These calculated values have been blurred a little, so none is exact

alpha-Al2O3 (space group R-3c), vacancy on the O sublattice adjacent to an empty O lattice site | approximate HSE06 (remark: v_O–v_O(-4) may not be converged; the host may rearrange around v_O–v_O(-4)) | binding energy of the -4 complex 1.09 eV
monoclinic HfO2 (space group P21/c), nearest-neighbor pair of a Ti atom occupying a Hf site and Sn at a Hf site | approximate HSE06 | Fermi-level-dependent binding energy at mid-gap 0.34 eV